Surrogate-model predictions

Crystal  Space group  System  Method  Remark  Result
bixbyite Sc₂O₃  -  complex formed by phosphorus at the oxygen position and an oxygen-site vacancy  surrogate HSE06  shallow levels aren't counted  trap level Et − Ev (3+/+) 2.22 eV
corundum (Al₂O₃)  -  complex formed by lanthanum at the aluminum position and lithium at the aluminum position  surrogate HSE06  -  binding energy (La_Al⁰ + Li_Al⁻ -> (La_Al-Li_Al)⁻, > 0 is attractive) 0.94 eV
2H-WS₂  -  complex formed by niobium at the tungsten position and titanium at the tungsten position  ML-estimated HSE06  shallow levels aren't counted  trap level Et − Ev (−/2−) 0.67 eV
diamond-cubic Ge  -  germanium-vacancy-assisted migration of germanium-site titanium, singly positive  estimated r²SCAN  -  migration barrier 1.45 eV
zinc-blende BN  -  cobalt diffusing interstitially, singly positive  surrogate r²SCAN  -  migration barrier 1.32 eV
monoclinic ZnGaInO₄  P2/m, no. 10  complex formed by manganese at the indium position and phosphorus at the oxygen position, atomically ordered alloy  ML-HSE06  shallow levels aren't counted  trap level Et − Ev (+/0) 2.09 eV
sphalerite-type CdTe  -  complex formed by gallium at the cadmium position and an iron interstitial defect  ML-estimated HSE06  shallow levels aren't counted  trap level Et − Ev (2+/+) 0.61 eV
monoclinic ZrO2  P21/c  P on O's site next to Si on Zr's site  ML-estimated HSE06  -  binding energy (n-type limit, EF = Ec, > 0 is attractive) 0.66 eV